Estimates from a network trained on simulations for possibly hypothetical materials (not simulated directly).

compound; symmetry; case; theory; result
Mg₁₅PoS₁₄; P-3m1, #164; neutral S vacancy, S-rich growth conditions; ML-r2SCAN; defect formation energy 4.65 eV
ordered K₁.₅Li₀.₅HfTe₃; C2/m, #12; -; ML-r2SCAN+rVV10; shear modulus 18.8 GPa